Estimated by a model fitted to DFT

estimated r²SCAN+rVV10 gives Pm-3m ScAl3(110) on R-3m RbErS2(10-14) (remark: this method failed a lab check: work of separation) a work of separation of 0.96 J/m². estimated r²SCAN+rVV10 predicts that cubic ScSb(100) on tetragonal BaCu2O2(101) (remark: this method failed a lab check: work of separation) has a work of separation of 0.7 J/m².